Output of a DFT surrogate for real and hypothetical materials

TaIr3 in contact with β-Ga2O3(-201)
functional: ML-r2SCAN with HSE06 band edges
remark: this method failed a lab check
n-type Schottky barrier: 0.37 eV

R-3c Ga2O3(01-12) on Fd-3m MgIn2S4(100)
functional: ML-r2SCAN+rVV10 with HSE06 band edges
valence band discontinuity ΔE_v (positive if higher in the film): -1.66 eV

face-centered cubic palladium, isolated Ga solute atom
functional: ML-r²SCAN
dissolution energy from the elemental solute: -2.02 eV

AlP0.0625Sb0.9375/Hg0.625Zn0.375Se on Zn0.125Cd0.875Se(001)
functional: ML-HSE06 with spin–orbit coupling
remark: this method failed a lab check
conduction band discontinuity ΔE_c (positive if higher in the second layer): -1.48 eV